Learned estimates of DFT results for real and hypothetical materials.

ML-HSE gives Lu4Ga6O15 (#46) an estimated E_g of 4.43 eV.
ML-HSE gives Co2Ga4O9 (C2/m) an estimated E_g of 3.72 eV.
ML-DD-RSH-CAM predicts that CaZrO3 (#62) has an estimated E_g of 7.01 eV.
ML-G0W0 with spin-orbit coupling gives Li4NbInPbO8 (P-1) an estimated E_g of 3.91 eV.
ML-HSE gives Pb4MgSe5 (#12) an estimated E_g of 0.94 eV.
ML-HSE predicts that CsRbW3O10 (#2) has an estimated E_g of 4.79 eV.
ML-HSE gives Pb2S (#66) an estimated E_g of 0.00 eV.
ML-HSE predicts that YNi3B2 (#160) has an estimated E_g of 0.00 eV.
ML-HSE gives MoCoZn2 (#99) an estimated E_g of 0.00 eV.
ML-HSE predicts that Zn2TiN2F2 (#166) has an estimated E_g of 2.22 eV.
ML-DD-RSH-CAM with spin-orbit coupling gives Rb2Li2Ni3S5 (#82) an estimated E_g of 2.97 eV.
ML-HSE gives Bi2VO4 (#139) an estimated E_g of 0.00 eV.